# Estimates from a network trained on simulations for possibly hypothetical materials (not first-principles results)

With ML-HSE06, we obtain for amorphous SiSrON (31 at.% Si, 8.7 at.% Sr, 39.2 at.% O and 21.1 at.% N) (remark: a learned potential made the glass) a predicted gap with tail states of 4.29 eV.

With ML-r2SCAN+rVV10 with HSE06 band edges, we obtain for a P42/mnm RuO2(110) contact to P4mm BaTiO3(100), fit 2 (remark: this method failed a lab check) an electron barrier of 1.41 eV.

With ML-HSE06, we obtain for hexagonal Co3Te2Se (P63/mmc, no. 194) a predicted band gap of 0.00 eV.

With ML-r2SCAN+rVV10, we obtain for amorphous sodium hafnium oxide (Hf/(Na+Hf) = 0.13) (remark: a learned potential made the glass) a formation energy of -2.11 eV/atom.